Estimated by a model fitted to DFT

Co3O4(100) with an AlInP2(001) [zincblende (100)] overlayer by estimated r2SCAN+rVV10 => work of separation 2.5 J/m²
Zr(0001) on B-ended MoB2(0001) (rhombohedral MoB2 structure) by estimated r2SCAN+rVV10 (remark: this method has passed no lab check, and failed one on pairs that react) => work of separation 5.79 J/m²
TaIr3(100) with a ZrW2(110) overlayer by estimated r2SCAN+rVV10 => work of separation 5.47 J/m²
WSe2(0001) with a RuAl(111) overlayer by estimated r2SCAN+rVV10 (remark: this method failed a lab check: work of separation) => work of separation 1.17 J/m²
SrTiO3(100) with a cubic CuI(100) overlayer by estimated r2SCAN+rVV10 => work of separation 0.6 J/m²
Ho(10-11) with a NbAu2(10-10) overlayer by estimated r2SCAN+rVV10 => work of separation 3.83 J/m²
Pd4Se(100) with a CuAu(001) overlayer by estimated r2SCAN+rVV10 => work of separation 3.89 J/m²
Pm-3m ThRh3(110) on R-3m BaNiF6(11-20) by estimated r2SCAN+rVV10 (remark: this method failed a lab check: work of separation) => work of separation 3.64 J/m²